Surrogate-model predictions

At the ML-r2SCAN+rVV10 level, NbC(001) with an Ir(111) overlayer (remark: this method has passed no lab check, and failed one on pairs that react) shows an interfacial cleavage energy of 3.48 J m-2.
At the ML-r2SCAN+rVV10 level, Fd-3m ZrMo2(110) on Pm-3m RuAl(110) shows a work of separation (WoS) of 4.59 J m-2.
At the ML-r2SCAN+rVV10 level, a face-centered cubic Pb(111)/tetragonal CuAl2(101) junction shows a work of separation (WoS) of 1.4 J m-2.
At the ML-r2SCAN+rVV10 level, a body-centered cubic W(110)/cubic AuZn(110) junction shows a work of separation (WoS) of 3.88 J m-2.
At the ML-r2SCAN+rVV10 level, a rhombohedral Cs2O(0001)/tetragonal Ba2ZrO4(110) junction shows a work of separation (WoS) of 0.28 J m-2.
At the ML-r2SCAN+rVV10 level, Fm-3m Pt(100) on P63/mmc Nb2AlC(10-10) shows a work of separation (WoS) of 4.32 J m-2.
At the ML-r2SCAN+rVV10 level, Fm-3m HfO2(111) on F-43m SiC(110) shows a work of separation (WoS) of 2.25 J m-2.
According to ML-r2SCAN+rVV10, a NaCl-type LiI(110)/hexagonal LaSeF(0001) junction has a work of separation (WoS) of 0.55 J m-2.
According to ML-r2SCAN+rVV10, Pnma NdRhO3(100) on F-43m GaP(110) has a work of separation (WoS) of 1.87 J m-2.
At the ML-r2SCAN+rVV10 level, a cubic SrMg(100)/orthorhombic Ba2ZnAs2(010) junction (remark: this method failed a lab check: work of separation) shows a work of separation (WoS) of 0.82 J m-2.
According to ML-r2SCAN+rVV10, a rhombohedral Pt3Te4(0001)/monoclinic LaNbO4(22-1) junction (remark: this method failed a lab check: work of separation) has a work of separation (WoS) of 0.47 J m-2.
At the ML-r2SCAN+rVV10 level, a monoclinic ZnV2O6(10-1)/SiO2(101) [I-42d] junction shows a work of separation (WoS) of 2.06 J m-2.